Output of a DFT surrogate for possibly hypothetical materials (not first-principles results)

## In₀.₄₃₇₅Al₀.₅₆₂₅As/In₀.₁₂₅Al₀.₃₇₅Ga₀.₅As₀.₈₁₂₅Sb₀.₁₈₇₅ heterojunction (substrate: GaAs(001))
ML-HSE06 + spin-orbit coupling results
remark: this method failed a lab check
electron barrier from the first layer into the second: 0.1 eV